Neural-network predictions for materials that may not exist (not calculations)

ML-r²SCAN run on orthorhombic Y3CSb [Cmcm] finished: plasma frequency = 2.41 eV
ML-r²SCAN run on tetragonal SnGe2Si [I-42d], (101)-oriented surface, from the bulk band edges finished: ionization energy = 4.44 eV
ML-r²SCAN with HSE06 band edges run on tetragonal Sc2WO6 [P42/mnm], H_i (remark: further charges may be stable) finished: transition level above valence band (+1/0) = 3.27 eV
ML-r²SCAN+rVV10 run on monoclinic Sr3Ca5Po4PAt5 [C2/m] finished: mean electron mass = 0.51 m_e
ML-r²SCAN run on Ca2Nb2O7 [P-1] finished: static permittivity = 11.6
ML-r²SCAN run on rhombohedral Ti2NF [R-3m] finished: estimated band gap = 0.00 eV
ML-r²SCAN run on monoclinic KNa4H5 [C2/m] finished: hole mass = 2.38 m_e
ML-HSE run on monoclinic Ca2Ti3O8 [C2/m], Co_Ti (remark: further charges may be stable) finished: transition level above valence band (0/-1) = 1.70 eV
ML-r²SCAN+rVV10 run on film of LaRh2(100) on InGaAs2(100) [zincblende (110)], fit 3 (remark: this method failed a lab check) finished: work of separation = 2.24 J/m²
ML-r²SCAN run on Ca5Hg3 [I4/mcm], (110) surface finished: surface energy = 0.63 J/m2
ML-HSE run on BeSe [P-3m1] finished: estimated band gap = 3.63 eV
ML-r²SCAN run on cubic ScSe [Fm-3m], (111)-oriented surface finished: work function = 4.29 eV
ML-r²SCAN run on PtCoO2 deposited on GaN(10-10) finished: interface energy = -0.34 J/m²
ML-r²SCAN+rVV10 run on amorphous C77H19Si4 at 2.163 g/cm³ (remark: a learned potential made the glass) finished: Young's modulus = 210 GPa
ML-r²SCAN+rVV10 with HSE06 band edges run on P63/mmc Hf(10-10) on Fdd2 PtF4(110) (remark: this method failed a lab check) finished: electron barrier = 1.13 eV
ML-r²SCAN with HSE06's shift run on amorphous Ta61Hf39 oxide (remark: a learned potential made the glass; this method failed a lab check) finished: estimated Tauc gap = 4.77 eV
ML-r²SCAN+rVV10 with HSE06 band edges run on ML WSe2/NiTe2 interface (remark: this method failed a lab check) finished: electron barrier = 1.06 eV
ML-HSE06 with spin–orbit coupling run on GaSb/GaAs0.0625Sb0.9375 heterojunction, coherently strained to (001)-oriented GaAs (remark: this method failed a lab check) finished: hole barrier from the first layer into the second = 0.06 eV
ML-r²SCAN+rVV10 run on BL BaPSe3 (remark: this method failed a lab check) finished: work of separation = 0.252 J/m²
ML-r²SCAN+rVV10 run on BL BiSbTe3 (remark: this method failed a lab check) finished: work of separation = 0.308 J/m²
ML-HSE run on NaSn2IO6 [P21/c], (001) surface, from the bulk band edges finished: ionization energy = 5.92 eV
ML-r²SCAN+rVV10 with HSE06 band edges run on Ir(111) bonded to wolframite-structured ZnWO4(010) finished: electron barrier = 0.87 eV
ML-r²SCAN with HSE06 band edges run on rhombohedral BaHf(BO3)2 [R-3c], Al_Hf (remark: further charges may be stable) finished: transition level above valence band (0/-1) = 1.44 eV
ML-r²SCAN+rVV10 run on amorphous Al41Hf39Ti20 oxide (remark: a learned potential made the glass) finished: density = 6.20 g/cm³